Compound  Space group  System  Method  Result
YAl5N6  P-1  -  ML-r²SCAN  electronic contribution to the dielectric constant from r2SCAN 4.79
Y2MnS4  Cmc21  at 300 K  ML-r²SCAN  lattice thermal conductivity κ_pure of isotopically pure material 1.92 W/m-K